Approximate values: calculated results with some random noise added.

Property: transition level below conduction band (0/-1); system: P on S's site next to Ta on Mo's site in 2H-MoS2 (P63/mmc); approximate HSE value: about 1.0 eV.
For the lowest energy found relative to the nearest pair (charge +3, 3.23 Å apart) for the Cl-Sn pair (Cl_O–Sn_Zn) in wurtzite zinc(II) oxide (P63mc), the approximate r²SCAN value is -0.3 eV.
The short answer is that the approximate r²SCAN segregation energy per defect for the Mo Σ11(332) GB with a loose-site vacancy is about -3.27 eV.
If you need the segregation energy from the bulk for sulfur in place of germanium at site 3, coordinated to 4 Ti and 2 Si, inside the amorphous Ti0.33(Si,Ge)0.67 layer contacting the Si0.5Ge0.5 substrate (sample 3), approximate HSE06 + SOC gives about -3.29 eV.
Going by approximate r2SCAN (Ansatz, on a learned potential's structure, mesh ang: 32), the segregation energy per defect for a Σ9(221) grain boundary in Mo, second form, with its roomy atom taken out should be about -3.32 eV.
For the transition level above valence band (+1/-1) for As on Si's site next to Sn on Si's site in alpha-quartz SiO2 (P3221) (remark: the host may rearrange around As_Si–Sn_Si(-1)), the approximate PBE0 value is 4.1 eV.
For C on P's site next to C on P's site in zinc-blende InP (F-43m) (remark: the host may rearrange around C_P–C_P(0)), the approximate HSE binding energy (positive if they attract) (between neutral defects) is 0.69 eV.
For Si-site Sn at the junction of amorphous Ti0.50Si0.50 with Si (sample no. 10, layer 1, site no. 2, local environment: 2 Ti, 2 Si), the approximate HSE06 (Ansatz, unrelaxed, k points: 2, spin orbit: False) shift of the electron barrier is 0.1 eV.
